A fitted model's guesses for materials that may not exist (not first-principles results)

| crystal | method | remark | average coordination number of the cations |
|---|---|---|---|
| amorphous tin zinc oxide (Sn0.74Zn0.26O1.74) | ML-r2SCAN+rVV10 | a learned potential made the glass | 5.52 |
| amorphous Al53Cu47 oxide | ML-r2SCAN+rVV10 | a learned potential made the glass | 4.48 |
| a-TiLaSrOx (Ti:La:Sr = 76:16:8) | ML-r2SCAN+rVV10 | a learned potential made the glass | 6.15 |
| a-TaTiNbOx (Ta:Ti:Nb = 51:31:18) | ML-r2SCAN+rVV10 | a learned potential made the glass | 5.60 |